Every entry in this file is a machine-learned estimate of what the listed functional would return, not a calculated or measured result. Some random noise has been added.

ML-estimated HSE06 predicts the pair binding strength (energy by which the neutral pair lies below its separate neutral constituents) for the H_O substitutional defect with interstitial Cu as its nearest neighbour in anatase TiO2 to be 2.0 eV.
Evaluating the defect-pair binding energy (all species neutral, positive for attraction) for one Ti atom in an interstitial position as a nearest neighbour of a single La atom replacing Si in zircon, ZrSiO4 with ML-estimated HSE06 gives 6.6 eV.
ML-estimated HSE06 predicts the binding energy (separated minus paired, all defects neutral) for the O-on-S substitution in the first coordination shell of one Hf atom in place of a host W atom in WS2 (P63/mmc) to be about 0.66 eV.
The table lists the ML-estimated HSE06 pair stabilization energy (energy saved by combining two neutral defects into a neutral complex) for Br occupying one O site in the first coordination shell of the P-on-Al substitution in α-Al2O3 as 0.75 eV.
System: a complex of the Mg_Cd substitutional defect and the Zn_Cd substitutional defect at nearest-neighbour separation in CdTe; functional: ML-estimated HSE06; association energy (energy released on pairing, with all species neutral): 0.6 eV.
ML-estimated HSE06 | a defect pair in SrTiO3 with the Zn_i defect next to an extra Al atom between lattice sites (remark: all defects neutral) | pair binding energy | 0.54 eV
